ML estimates (not first-principles results):

Q: What does ML-r²SCAN+rVV10 give for amorphous (In2O3)0.553(Lu2O3)0.202(SiO2)0.246 (remark: a learned potential made the glass)?
A: The ΔEf is -2.40 eV/atom.

Task: estimate the ML-r²SCAN+rVV10 result for Ag2GaInCd2S6 in P-1 (temperature: 300).
Answer: directionally averaged lattice thermal conductivity κl at 300 K for a monoisotopic composition (Peierls–Boltzmann equation, r2SCAN) 0.78 W/m-K

Q: What does ML-HSE give for RbTeF5 in Pbcm?
A: The high-frequency dielectric constant ε∞ is 2.12.

Q: What does ML-r²SCAN+rVV10 give for Al2Sr3As4 in Pnnm (at 300 K)?
A: The lattice thermal conductivity without isotope scattering is 3.15 W/m-K.

Q: What does an ML model of a dielectric-dependent hybrid + SOC give for the β-Al0.25In0.25Ga1.5O3/β-(AlxGa1−x)2O3 (x = 0.375) heterojunction, strained to β-Al1.5In0.5O3 (001) (remark: this method failed a lab check)?
A: The conduction band discontinuity ΔEc (positive if higher in the second layer) is 0.62 eV.

Q: What does ML-r²SCAN+U give for Cu3Zn(P2O7)2 in P1?
A: The hole mass is 10.2 m₀.

Task: estimate the ML-r²SCAN with HSE06's shift result for amorphous Ga4Te82Se14 (remark: a learned potential made the glass; this method failed a lab check).
Answer: estimated optical band gap (Tauc) 0.54 eV

Q: What does ML-r²SCAN+D4 give for a (001) slab of SbPSe3 in Pnma?
A: The ionization energy is 5.24 eV.

Task: estimate the ML-r²SCAN result for BaMgAsO4F in P21/c.
Answer: K0 73 GPa

Q: What does ML-HSE give for an arsenic vacancy defect (Vac_{As}) in AlIn3As4 in P-43m (remark: further charges may be stable)?
A: The trap level Et − Ev (+/0) is 0.89 eV.

Task: estimate the ML-r²SCAN result for Pd2Ba3Sb3 in Cmcm.
Answer: estimated Eg 0.00 eV

Q: What does ML-r²SCAN with hybrid band edges give for the amorphous P0.9B0.1O2.4/GaN interface (remark: a learned potential made the glass; this method failed a lab check)?
A: The ΔEc (barrier for electrons) is 4.87 eV.